Machine-learning estimates, not calculations

Task: estimate the ML-r²SCAN+rVV10 result for a film of CuAu-type NbIr(101) on tetragonal Nb₄O₅(100).
Answer: W_sep 4.2 J/m²